Surrogate-model predictions:

[an ML model of the study of adsorption in HSE06+D4 (starting from r2SCAN's structures)] BeAlPTe in R3m, (0001) surface: ΔE_ads(OH) at the HSE06-D4 level = -0.60 eV
[ML-RPBE] Ge2MgSeO2 in P21, (10-2) surface: DFT-RPBE adsorption energy E_ads of O = 0.85 eV
[ML-RPBE] InBe3N in Pm-3m, #221, (111) surface plane: DFT-RPBE adsorption energy E_ads of C = 2.95 eV
[ML-RPBE] Mn2HoSiGe in I4/mmm, #139, (213) surface plane: DFT-RPBE adsorption energy E_ads of H = -0.33 eV
[ML-r2SCAN meta-GGA] Ag2As2Pd19Rh21Au14 in C2/m, #12, (113) surface plane: r²SCAN ΔE_ads(H) = -0.61 eV
[ML-RPBE] Ni4GaSb3 in Pmm2, (010) surface: DFT-RPBE adsorption energy E_ads of N = 1.28 eV
[ML-r2SCAN meta-GGA] Ga7Sr6O16 in I-43d, #220, (321) surface plane: r²SCAN ΔE_ads(H) = -0.95 eV
[an ML model of the study of adsorption in HSE06 (starting from r2SCAN's structures)] dicalcium germanate in Pbam, #55, (010) surface plane: HSE06 adsorption energy of H = 0.42 eV
[an ML model of the study of adsorption in HSE06+D4 (starting from r2SCAN's structures)] Zn4O9Ta2 in P21/c, #14, (11-1) surface plane: ΔE_ads(OH) at the HSE06-D4 level = 1.56 eV
[an ML model of the study of adsorption in HSE06+D4 (starting from r2SCAN's structures)] BaIr2Zn2 in I4/mmm, (100) surface: ΔE_ads(CH3) at the HSE06-D4 level = 0.27 eV
[ML-RPBE] Co5Ca2Sr3O14 in P-3m1, #164, (10-10) surface plane: DFT-RPBE adsorption energy E_ads of N = 1.47 eV
[ML-RPBE] Ti4TaMgHSe9 in P21/c, #14, (010) surface plane: DFT-RPBE adsorption energy E_ads of H = 0.17 eV
[an ML model of the study of adsorption in HSE06+D4 (starting from r2SCAN's structures)] FrMgPO4·6H2O in F-43m, #216, (100) surface plane: ΔE_ads(OH) at the HSE06-D4 level = 1.76 eV
[ML-r2SCAN meta-GGA] GaY11PSe3S6 in P4mm, #99, (100) surface plane: ΔE_H2O* (r2SCAN) = -0.89 eV
[ML-RPBE] BeSr2P2 in Cmc21, #36, (130) surface plane: DFT-RPBE adsorption energy E_ads of H = 0.32 eV
[ML-r2SCAN meta-GGA] Ni3Hf in R-3m, #166, (0001) surface plane: ΔE_CO* (r2SCAN) = -2.08 eV
[ML-RPBE] Y2Zn6In in P-3m1, (10-10) surface: DFT-RPBE adsorption energy E_ads of O = -1.88 eV
[ML-RPBE] ZrSe in P63/mmc, #194, (10-10) surface plane: DFT-RPBE adsorption energy E_ads of N = -1.40 eV
[ML-RPBE] Pd18SnSb17 in I-4, (100) surface: DFT-RPBE adsorption energy E_ads of S = -0.09 eV
[ML-r2SCAN meta-GGA] Ca3Pd7C2 in R-3m, (10-14) surface: r²SCAN ΔE_ads(H) = -0.76 eV
[an ML model of the study of adsorption in HSE06 (starting from r2SCAN's structures)] Ga3AuSc2 in Pmmm, #47, (011) surface plane: HSE06 adsorption energy of H = -0.36 eV
[ML-RPBE] GaNi6Nb in P4/mmm, #123, (110) surface plane: *OH adsorption energy ΔE from RPBE = -0.93 eV
[an ML model of the study of adsorption in HSE06+D4 (starting from r2SCAN+rVV10's structures)] IrRu2O7 in P21/c, #14, (102) surface plane: ΔE_ads(CO) at the HSE06-D4 level = -1.85 eV
[ML-RPBE] Ru3Fe3Mg2 in Aem2, #39, (100) surface plane: DFT-RPBE adsorption energy E_ads of H = -0.53 eV
[an ML model of the study of adsorption in HSE06 (starting from r2SCAN's structures)] Mg4ZnS5 in C2/m, (31-2) surface: HSE06 adsorption energy of N = 2.17 eV
[ML-RPBE] Y5Rh2Ga in I4/mcm, (211) surface: DFT-RPBE adsorption energy E_ads of O = -3.10 eV
[an ML model of the study of adsorption in HSE06+D4 (starting from r2SCAN+rVV10's structures)] Tl2SiTe in I-42d, #122, (110) surface plane: S adsorption energy (HSE06+D4) = -0.69 eV
[ML-r2SCAN meta-GGA] Sn3Ca5C in P63/mcm, #193, (10-10) surface plane: r²SCAN ΔE_ads(S) = -2.44 eV
[ML-RPBE] Mn2TaSr in Fm-3m, #225, (110) surface plane: DFT-RPBE adsorption energy E_ads of H = -0.60 eV
[an ML model of the study of adsorption in HSE06 (starting from r2SCAN's structures)] W3Si2 in P4/mbm, #127, (201) surface plane: HSE06 adsorption energy of H = -0.86 eV
[ML-r2SCAN meta-GGA] zinc germanium diarsenide in I-42d, #122, (110) surface plane: ΔE_OH* (r2SCAN) = -0.04 eV
[ML-r2SCAN meta-GGA] tantalum monocarbide in Fm-3m, #225, (100) surface plane: ΔE_CO* (r2SCAN) = -0.84 eV